{"formula": "BaSr2Ga2As4", "sg": "C2/m", "xc": "ML-r2SCAN+rVV10", "average speed of sound [km/s]": 2.42}
{"formula": "Al3Ir2NiScTi2", "sg": "Amm2, No. 38", "xc": "ML-r²SCAN", "average speed of sound [km/s]": 3.40}
{"formula": "La4Co2SnGeO12", "sg": "C2", "xc": "ML-r2SCAN+U", "average speed of sound [km/s]": 3.40}
{"formula": "Ni6CdAs (nickel cadmium arsenide)", "sg": "P4/mmm, No. 123", "xc": "ML-r²SCAN", "average speed of sound [km/s]": 3.07}